Please note that all values here are machine-learned estimates of the indicated method's results, not actual calculations or measurements. Some random noise has been added.

Using ML-HSE06, we find that the binding energy (energy released on pairing) for neutral pair from neutral constituents for a selenium–strontium defect pair (Se_O–Sr_Ge) in quartz-type germanium oxide is about 2.70 eV.
Based on ML-r2SCAN+rVV10, the interfacial work of separation for the bismuth(0001)/Al-terminated Nb2AlC(0001) (211 MAX structure) junction incorporating an amount of Al equivalent to 0.57 ML (remark: this method has passed no lab check, and failed one on pairs that react) is estimated at 1.35 J m⁻².
ML-r2SCAN+rVV10 puts the work of adhesion (energy per area to part the interface into relaxed surfaces, leaving the impurity where the energy is lower) for Si-terminated cobalt monosilicide (111) (FeSi structure) coated with antimony(0001), with S at an areal density of 7.5 nm^-2 at the boundary (remark: this method has passed no lab check, and failed one on pairs that react) at 0.4 J m⁻².
Note on hydrogen at the selenium position neighboring antimony at the tungsten position (H_Se–Sb_W) in 2H-tungsten diselenide: pair binding energy for neutral defects (positive = bound) with ML-HSE06 is about 1.49 eV.
We report the ML-HSE06 binding energy of the complex (neutral defects, positive if bound) for Ga on Sn's site next to interstitial Li in alpha-SnO (P4/nmm) as 1.7 eV.
The entry for an interface between vanadium disilicide and germanium(110) containing a single F interstitial (remark: an idealized interface) records the ML-r2SCAN interface segregation energy (referenced to the dopant inside the semiconductor, negative if the best interface site attracts it) as -0.8 eV.
In the case of one Ru atom in an interstitial position at the SiGe(110) face beneath a layer of lead (remark: an idealized interface), the interfacial segregation energy (energy at the preferred interface site, taking the semiconductor interior as zero) from ML-r2SCAN is -1.90 eV.
With the ML-HSE06 functional, the binding energy (positive if they attract) (between neutral defects) for a Sc-on-Ge substitution paired with a Ba-on-Si substitution (Sc_Ge–Ba_Si) in zinc blende Si0.5Ge0.5 (F-43m, No. 216, alloy in an ordered configuration) works out to 2.8 eV.
The predicted E<sub>bind</sub> (positive means attraction) for neutral pair from neutral constituents for the antimony-boron pair (Sb<sub>N</sub>–B<sub>Ga</sub>) in wurtzite gallium mononitride, using ML-HSE06, is 1.81 eV.
The relaxed work of separation for the titanium nitride (001)/molybdenum disilicide (001) (molybdenum disilicide structure) junction incorporating 4.9 C atoms per square nanometre (remark: not checked against measurements), according to ML-r2SCAN, is about 1.18 J m⁻².
The binding energy (positive if they attract) (between neutral defects) obtained with ML-HSE06 for the Wᵢ-Re_Ti complex in anatase (titanium(IV) oxide) is about 3.0 eV.
The Eb (positive = bound) for neutral pair from neutral constituents that ML-HSE06 assigns to the Ru_i-P_As associate in CuAu-I ordered In0.5Ga0.5As (No. 115, ordered mixed crystal) is -0.2 eV.
According to ML-HSE06, the pairing energy (neutral pair from neutral constituents, positive = bound) for a Ru–Cl defect pair (Ru_i–Cl_i) in α-Ge equals 0.3 eV.
When a complex of substitutional indium on the cerium site and interstitial molybdenum (In_Ce–Moᵢ) in fluorite cerium(IV) oxide is treated with ML-HSE06, the E_b for neutral defects (positive means attraction) is about 1.5 eV.
We report the ML-r2SCAN relaxed work of separation (impurity left on the energetically preferred surface) for titanium aluminide (101) deposited over N at 9.8 atoms per nm² on calcium zirconate (001) (orthorhombic perovskite structure) (remark: not checked against measurements) as 1.2 J m⁻².
